Estimates from a network trained on simulations for possibly hypothetical materials (not calculations).

Calculations on Zn3ScN3 (P63/mcm) with ML-DFT (r2SCAN) yield a rigidity modulus of 84 GPa.
With ML-r2SCAN+rVV10 with HSE06 band edges, we obtain for a vacancy on the S sublattice in AlAsS4 (P-42c) (in the growth that favours it most) (remark: further charges may be stable) a defect formation energy at mid-gap of 1.3 eV.
Calculations on Pd4NiAl5 (I-43m) with ML-DFT (r2SCAN) yield a predicted energy band gap of 0.0 eV.
With ML-HSE06 + SOC, we obtain for Ge0.125Si0.875/Ge0.25Si0.75, strained to Si (001) (remark: this method failed a lab check) a CBM of Si0.75Ge0.25 relative to Si0.875Ge0.125 of 0.0 eV.
With ML-hybrid DFT (HSE06), we obtain for the (011) facet of lanthanum strontium aluminate (SrLaAlO4) (P2_12_12_1) (from the bulk band edges) a valence band maximum below the vacuum level of 5.8 eV.
With ML-r2SCAN+rVV10, we obtain for C4H4B2N20 (P-1) a hole effective mass of 10 m0.
Calculations on a-Nb0.47Ta0.29La0.24O2.26 with ML-DFT (r2SCAN) (remark: a learned potential made the glass) yield a static relative permittivity εr of 21.
With ML-DFT (r2SCAN), we obtain for H in the Al matrix (T = 800 K) a free energy of solute segregation to grain boundaries of -0.2 eV.